Properties predicted by machine learning for known or invented materials

formula, theory, remark, estimated gap with tail states [eV]
a-Sr0.54Si0.42Al0.04Ox, ML-r2SCAN, a learned potential made the glass, 4.1
amorphous Si57La43 oxide, ML-r2SCAN, a learned potential made the glass, 4.6